## cubic Au3 Dy1 Fe4 O12 (No. 204)
ML-r2SCAN+U results
hole mass: 2.24 m_e

## KSr2AcTe4 (P2/m)
ML-r2SCAN+rVV10 results
hole mass: 0.84 m_e

## AcRhF7 (P21/c)
ML-DFT-r2SCAN results
hole mass: 21.4 m_e

## Ta2H4F2O6Pb2S2 (C2/c)
ML-r2SCAN+rVV10 results
hole mass: 1.54 m_e

## monoclinic Be1 Hg2 Te4 Zn1 (No. 4)
an ML model of a calculation of effective masses (r2SCAN on HSE06's structure, without spin-orbit coupling) results
mean hole mass: 0.46 mₑ

## orthorhombic H1 Mg2 O5 P1 (No. 62)
ML-DFT-r2SCAN results
hole mass: 6.3 m_e

## monoclinic Cs1 Rb1 Se3 Zr1 (No. 15)
ML-r2SCAN+rVV10 results
hole mass: 1.05 m_e

## monoclinic C$_4$H$_2$Cl$_2$N$_2$O (No. 14)
ML-r2SCAN+rVV10 results
hole mass: 5.5 m_e